* CuTaF8 [Fddd]: ML-r²SCAN+U mh* 10.3 m0